These calculated values have been blurred a little, so none is exact.

This section concerns the Vac_Si–F_O complex in zircon-type HfSiO4 (remark: the host may rearrange around F_O–v_Si(0); F_O–v_Si can rearrange into a lower defect), whose (0/-3) defect level above the top of the valence band in approximate HSE06 is about 2.76 eV.
Approximate r²SCAN | the N_O–La_Hf complex in monoclinic HfO2 (remark: La_Hf–N_O(0) has rearranged away from the named sites; the host may rearrange around La_Hf–N_O(0)) | (0/-2) defect level above the top of the valence band | 1.4 eV
The value we adopt for the approximate HSE06 (0/-1) defect level above the top of the valence band of C_N in h-BN (P6_3/mmc, no. 194) is 2.24 eV.
Based on approximate PBE0, the (0/-1) defect level above the top of the valence band for the Sn_Hf–Lu_Hf complex in monoclinic HfO2 (P2_1/c, no. 14) is estimated at about 0.9 eV.
With the approximate r²SCAN functional, the (+1/0) defect level above the top of the valence band for the O_N–C_N complex in α-GaN works out to about 0.10 eV.
For the (+2/0) defect level above the top of the valence band of the H_i–S_P complex in zinc-blende InP, approximate HSE06 yields 0.77 eV.
Q: What is the approximate r²SCAN (0/-1) defect level above the top of the valence band for Sr on Hf's site next to a vacancy of O in monoclinic HfO2 (P21/c)? A: 3.4 eV.
Applied to the Vac_Sc–Vac_O complex in cubic Sc2O3, approximate HSE06 gives the (-1/-2) defect level above the top of the valence band as 4.3 eV.
The approximate HSE06 number for the (-2/-3) defect level above the top of the valence band of Li on Ga's site next to Zn on Ga's site in wurtzite GaN (P63mc) is 1.99 eV.
At the approximate r²SCAN level, the (+1/0) defect level above the top of the valence band for the O_N–Fe_Ga complex in wurtzite GaN is 2.0 eV.
The approximate r²SCAN number for the (+4/0) defect level above the top of the valence band of the N_O–C_Al complex in α-Al2O3 (R-3c, no. 167) (remark: C_Al–N_O(+4) has rearranged away from the named sites) is 0.7 eV.
Turning to the Mg_Al–C_O complex in corundum (Al2O3) (remark: C_O–Mg_Al(+5) may not be converged; the host may rearrange around C_O–Mg_Al(+3)), the approximate PBE0 (+5/+3) defect level above the top of the valence band amounts to 1.9 eV.
According to approximate HSE06, the (+2/+1) defect level above the top of the valence band for the Vac_O–Vac_O complex in rutile GeO2 (P4_2/mnm, no. 136) equals 2.98 eV.
Here the (-1/-2) defect level above the top of the valence band for the Vac_N–S_N complex in wurtzite AlN is given by approximate r²SCAN as about 4.77 eV.
The approximate PBE0 value of the (+1/0) defect level above the top of the valence band for Mg_In in c-In2O3 (remark: the host may rearrange around Mg_In(+1)) is 0.45 eV.
The approximate r²SCAN prediction for the (-2/-3) defect level above the top of the valence band of the Zn_Al–Li_Al complex in w-AlN is about 1.69 eV.
In approximate HSE06, the (+1/-1) defect level above the top of the valence band associated with interstitial F in diamond-cubic Ge (Fd-3m) is about 0.0 eV.
